Estimates, from a fitted model

# ML-estimated coefficient of thermal conductivity [W/(m K)]; ML-estimated characteristic Debye temperature [K]
Ge$_{0.97}$Sn$_{1.03}$Sb$_2$Te$_5$, 0.52, 170
Zr$_2$Mn$_3$Cd$_5$O$_{15}$, 1.93, 440
Mg$_2$Nb$_2$O$_7$ (Fd$\bar{3}$m), 2.00, 570
Ba3Ge2S7, 1.06, 220
Tm$_3$B$_5$O$_{12}$, 7.4, 630
Na$_4$GeTe$_3$, 0.82, 180
RbAgI$_2$, 0.329, 110
CsBCl4, 0.78, 130
NaAg$_9$Te$_5$, 0.216, 140
Ce$_2$N$_2$O, 5.1, 390
Ba$_2$GeTe$_4$ (P2$_1$/m), 0.73, 140
Cd2Sn, 37.8, 180
BaSiS$_3$, 1.03, 240
Cd0.98Be0.02Te, 3.26, 160
PtSeS, 15.4, 230
In$_{0.91}$Bi$_{0.09}$, 21.1, 110
ScPRu, 17.9, 440
ZnSnP$_{0.6}$As$_{1.4}$, 2.86, 300
Mn$_{0.97}$Al$_{0.006}$Y$_{0.014}$Mg$_{0.005}$CO$_3$, 4.07, 520
Sr$_4$EuB$_3$O$_{10}$, 2.45, 390
Ga$_2$Yb$_5$As$_6$, 1.99, 220
LaSbTeSeS (P4/nmm), 0.77, 190
TiH$_2$C$_2$O$_6$ (C2/c), 2.99, 390
PrTaO$_4$, 2.54, 400